# Machine-learning estimates for possibly hypothetical materials (not simulated directly)

## Pd3V2Se8 (Pbam)
ML-DFT-r2SCAN results
G-modulus: 15.0 GPa